Predictions of a model fitted to DFT for possibly hypothetical materials (not simulated directly)

* MnB₂O₄ (Pbcn): ML-r2SCAN+U VB1–VB2 splitting in the spin channel of the VBM 0.012 eV
* CoV₃(TaO₄)₆ (P1): ML-r2SCAN+U VB1–VB2 splitting in the spin channel of the VBM 0.012 eV
* CeUVO6 (P-31c): ML-r2SCAN+U VB1–VB2 splitting in the spin channel of the VBM 0.005 eV
* Sr₅EuAt₂H₆Br₄ (P-1): ML-DFT (r2SCAN) VB1–VB2 splitting in the spin channel of the VBM 0.007 eV
* NpS₂Cl₂ (C2/m): ML-r2SCAN+rVV10 VB1–VB2 splitting in the spin channel of the VBM 0.050 eV
* Ni₃W₄Se₂O₂₁ (P222): ML-r2SCAN+U VB1–VB2 splitting in the spin channel of the VBM 0.009 eV
* Cu(H₃AsO₄)₂(H₂AsO₄)₂ (P-1): ML-r2SCAN+rVV10 VB1–VB2 splitting in the spin channel of the VBM 0.431 eV
* Sr₂HoNpFe₂O₉ (P2₁2₁2₁): ML-DFT (r2SCAN) VB1–VB2 splitting in the spin channel of the VBM 0.006 eV
* Co₂Nb₂O₇ (C2/m): ML-r2SCAN+U VB1–VB2 splitting in the spin channel of the VBM 0.055 eV
* FeH₂₂C₂₄S₂N₂O₄ (P2): ML-r2SCAN+rVV10 VB1–VB2 splitting in the spin channel of the VBM 0.340 eV
* InCo₃Cr₄O₁₂ (Im-3): ML-r2SCAN+U VB1–VB2 splitting in the spin channel of the VBM 0.005 eV
* LaMnSbO₆ (Cm): ML-DFT (r2SCAN) VB1–VB2 splitting in the spin channel of the VBM 0.049 eV
* EuSrCl₄ (P2/m): ML-r2SCAN+rVV10 VB1–VB2 splitting in the spin channel of the VBM 0.005 eV
* CsNp(CO3)2 (C2/c): ML-DFT (r2SCAN) VB1–VB2 splitting in the spin channel of the VBM 0.002 eV
* Co₂Mo₃P₄Rh₂O₂₆ (P-1): ML-r2SCAN+U VB1–VB2 splitting in the spin channel of the VBM 0.031 eV
* CsCoMoWO₈ (C2/m): ML-r2SCAN+U VB1–VB2 splitting in the spin channel of the VBM 0.039 eV